Q: What does ML-HSE06+SOC give for In0.75Ga0.25As0.5625P0.4375/GaAs on InP(001) (remark: this method failed a lab check)?
A: The conduction band offset ΔE_c (positive if lower in In₀.₇₅Ga₀.₂₅As₀.₅₆₂₅P₀.₄₃₇₅) is 0.12 eV.